Q: What does ML-r2SCAN+rVV10 with HSE06 band edges give for Os(0001) in contact with Y₂O₃(110)?
A: The electron barrier is 2.54 eV.

Task: estimate the ML-r2SCAN+rVV10 with HSE06 band edges result for V(110) on GaN(11−20) (wurtzite structure).
Answer: electron barrier 0.85 eV

Q: What does ML-r2SCAN+rVV10 with HSE06 band edges give for Au(001) in contact with rutile-type GeO₂(100)?
A: The electron barrier is -0.17 eV.

Q: What does ML-r2SCAN+rVV10 with HSE06 band edges give for Mo(110) in contact with SrO(110)?
A: The electron barrier is 0.91 eV.